# Properties predicted by machine learning for materials that may not exist

NbSc2N2 (Immm), Sc–Nb antisite pair, charge: 0; ML-r2SCAN; close anti-site pair energy 0.28 eV
MgCoGe (Pnma), (210) surface; ML-r2SCAN; electron work function 4.22 eV